Output of a DFT surrogate for known or invented materials (not calculations):

ML-r²SCAN with hybrid band edges gives 1L-MoTe2 with an amorphous Ca0.6Ti0.4O1.4 overlayer (remark: a learned potential made the glass; this method failed a lab check) an electron tunneling barrier of 2.47 eV.